ML-r2SCAN+rVV10 predicts that TlBiH₄C₂Cl₂ (space group Pm, monoclinic) has a mean electron mass of 0.5 m_e.
ML-r2SCAN predicts that Ca₂Al₂O₅ (space group Imma, orthorhombic) has a mean electron mass of 0.5 m_e.
ML-r2SCAN gives Ra2LaBiO6 (space group P21/c) a mean electron mass of 0.6 m_e.
ML-r2SCAN+rVV10 predicts that RbCuPaSe₃ (space group Cmcm, orthorhombic) has a mean electron mass of 7 m_e.
ML-r2SCAN+rVV10 gives Cs2PbNb6Cl18 (space group R-3) a mean electron mass of 21 m_e.
ML-r2SCAN gives Ba₁₀CuZn₄W₅O₃₀ (space group C2/m, monoclinic) a mean electron mass of 8 m_e.
ML-r2SCAN+rVV10 gives Ca6U3Tl9Te2S32 (space group Cm) a mean electron mass of 10 m_e.
ML-r2SCAN+U+rVV10 predicts that LiTl₂VI₃Br₃ (space group P1̄, triclinic) has a mean electron mass of 7 m_e.
ML-HSE06 with spin-orbit coupling where it matters, over all directions predicts that Rb₃HfNbAl₂TeS₇ (space group Pm, monoclinic) has a mean electron mass of 1.0 m_e.
ML-r2SCAN+rVV10 gives BaSi₂S₅ (space group Fd3̄m, cubic) a mean electron mass of 1.0 m_e.
ML-r2SCAN+U predicts that NH₄VP₂O₇ (space group P2₁/c, monoclinic) has a mean electron mass of 14 m_e.
ML-r2SCAN+rVV10 gives OsSeI₂ (space group P1, triclinic) a mean electron mass of 1.1 m_e.
ML-r2SCAN+U predicts that SmCrF₅ (space group C2/c, monoclinic) has a mean electron mass of 3 m_e.
ML-r2SCAN predicts that BaCoN₃ (space group C2/m, monoclinic) has a mean electron mass of 4 m_e.
ML-HSE06 with spin-orbit coupling where it matters, over all directions predicts that ZnGdON (space group Pca2₁, orthorhombic) (carriers: electrons) has a mean electron mass of 0.4 m_e.
ML-r2SCAN+rVV10 gives SrGeTe₂ (space group P4/mmm, tetragonal) a mean electron mass of 0.14 m_e.
ML-r2SCAN+rVV10 predicts that Sr₃Te₂S (space group P3̄m1, trigonal) has a mean electron mass of 0.4 m_e.
ML-r2SCAN gives Cs₄Cd₃F₁₀ (space group I4/mmm, tetragonal) a mean electron mass of 0.5 m_e.
ML-r2SCAN gives ordered LaGa₁.₅Al₁.₅B₄O₁₂ (space group P1, triclinic) a mean electron mass of 12 m_e.
ML-r2SCAN+U gives α-PbNi(SeO₃)₂ a mean electron mass of 2.4 m_e.
ML-r2SCAN gives Rb₃NaCeBr₃F₅ (space group P1̄, triclinic) a mean electron mass of 48 m_e.
ML-r2SCAN predicts that Ba₂BiO₃F (space group P4/nmm, tetragonal) has a mean electron mass of 0.4 m_e.
ML-HSE06 with spin-orbit coupling where it matters, over all directions predicts that SrZn₂O₃ (space group Cmc2₁, orthorhombic) has a mean electron mass of 0.3 m_e.
ML-r2SCAN predicts that CaBi2O4 (space group Imma) has a mean electron mass of 0.6 m_e.